* Ba2YInO5 (Cmc21): ML-r2SCAN+rVV10 lattice vibrational free energy at 1000 K -309 meV atom⁻¹